formula	symmetry	theory	result
Y6P6OsO26	P-31m, No. 162	ML-r2SCAN	electron density of states mass 15.5 m_e
SrCuP	P63/mmc, No. 194	ML-r2SCAN	hole mass (along c) 1.54 m_e